compound & space group & case & functional & remark & result \\
\hline
crystalline TaYC₂ on top of amorphous ZrO₂, with 4.5 interfacial O atoms per nm² & - & - & ML-r2SCAN & a learned potential made the glass; this method failed a lab check & effective work function 3.52 eV \\
B₈CdGa₂Hg & I4̄, tetragonal & - & ML-HSE06 & - & predicted energy gap 0.00 eV \\
Ba₂Ca₄Hf₅O₁₈Ti & Amm2, orthorhombic & - & ML-DD-r²SCANH with spin-orbit coupling & - & predicted energy gap 5.64 eV \\
CrGa₅Hf & F4̄3m, cubic & - & ML-r2SCAN & - & plasma frequency 3.74 eV \\
C₁₃H₁₀BrN₅O₈ & P1, triclinic & - & ML-HSE06 & - & predicted energy gap 2.77 eV \\
O₅SSn & C2/c, monoclinic & - & ML-r2SCAN & - & static dielectric constant 8.1 \\
Ag & Fm-3m & dilute Ni solute & ML-r2SCAN & - & heat of solution ΔH_sol from the pure element 0.94 eV \\
amorphous Al45Si39Y16 oxide & - & - & an ML model of a learned potential & - & density ρ 3.00 g cm⁻³ \\